Surrogate-model predictions

formula & method & remark & work of separation (WoS) [J/m2] \\
\hline
I4/mcm Zr2Ni(101) on Fm-3m CdO(100) & estimated r²SCAN+rVV10 & this method failed a lab check: work of separation & 3.26 \\
rhombohedral Bi(0001)/α-Ti$_3$SiC$_2$(0001) junction & estimated r²SCAN+rVV10 & - & 2.05 \\